Properties predicted by machine learning for known or invented materials

| Formula | Space group | Method | Result |
|---|---|---|---|
| Np<sub>2</sub>O<sub>12</sub>SbTl<sub>2</sub>Y | I-4m2, #119 | ML-r2SCAN meta-GGA | magnetic moment per atom 0.001 μB per atom |
| ordered Sn<sub>0.25</sub>Ge<sub>0.75</sub>Te | R3m, #160 | ML-r2SCAN+rVV10 | mass per unit volume 6.09 g/cm³ |